Estimated by a model fitted to DFT

{"formula": "hexagonal MnAs(10-10) on a cubic Fe3Si(110) substrate", "xc": "ML-predicted r2SCAN+rVV10", "interfacial work of separation [J/m²]": 2.18}
{"formula": "cubic Nb3Sn(111) on a rhombohedral Bi3Se4(0001) substrate", "xc": "ML-predicted r2SCAN+rVV10", "interfacial work of separation [J/m²]": 2.78}
{"formula": "P213 CoSi(100) on I4/mmm Sr3Ti2O7(001)", "xc": "ML-predicted r2SCAN+rVV10", "remark": "this method failed a lab check: work of separation", "interfacial work of separation [J/m²]": 1.06}
{"formula": "tetragonal CuGaSe2(110) on a cubic ScF3(110) substrate", "xc": "ML-predicted r2SCAN+rVV10", "interfacial work of separation [J/m²]": 0.7}
{"formula": "cubic YPd3(111) on a cubic Pt(100) substrate", "xc": "ML-predicted r2SCAN+rVV10", "interfacial work of separation [J/m²]": 3.89}
{"formula": "W(110) (Im-3m) on a cubic YbPd(111) substrate", "xc": "ML-predicted r2SCAN+rVV10", "interfacial work of separation [J/m²]": 3.45}
{"formula": "cubic Cu3Au(100) on a hexagonal YB2(10-11) substrate", "xc": "ML-predicted r2SCAN+rVV10", "interfacial work of separation [J/m²]": 3.23}
{"formula": "monoclinic CoGe(110) on a monoclinic TaAs2(20-1) substrate", "xc": "ML-predicted r2SCAN+rVV10", "interfacial work of separation [J/m²]": 2.38}
{"formula": "cubic Pd3Sn(100) on a hexagonal Ru(0001) substrate", "xc": "ML-predicted r2SCAN+rVV10", "interfacial work of separation [J/m²]": 4.06}
{"formula": "Pm-3m FeCo(110) on P42/mmc PtS(110)", "xc": "ML-predicted r2SCAN+rVV10", "remark": "this method failed a lab check: work of separation", "interfacial work of separation [J/m²]": 2.6}
{"formula": "trigonal SrGeTeO6(0001) on a SiO2(101) (I-42d) substrate", "xc": "ML-predicted r2SCAN+rVV10", "interfacial work of separation [J/m²]": 0.92}
{"formula": "orthorhombic NiB(010) on a monoclinic BaBiO3(111) substrate", "xc": "ML-predicted r2SCAN+rVV10", "remark": "this method failed a lab check: work of separation", "interfacial work of separation [J/m²]": 1.79}
{"formula": "cubic ErMg(100) on a rhombohedral Ni3Se2(10-11) substrate", "xc": "ML-predicted r2SCAN+rVV10", "interfacial work of separation [J/m²]": 3.02}
{"formula": "hexagonal PtSb(10-10) on a tetragonal FePt(001) substrate", "xc": "ML-predicted r2SCAN+rVV10", "interfacial work of separation [J/m²]": 2.8}
{"formula": "cubic NdCd(111) on a cubic Be2C(111) substrate", "xc": "ML-predicted r2SCAN+rVV10", "remark": "this method failed a lab check: work of separation", "interfacial work of separation [J/m²]": 1.42}
{"formula": "I4/mmm Pt2Si(100) on Cmmm BiTi8O7(010)", "xc": "ML-predicted r2SCAN+rVV10", "interfacial work of separation [J/m²]": 2.6}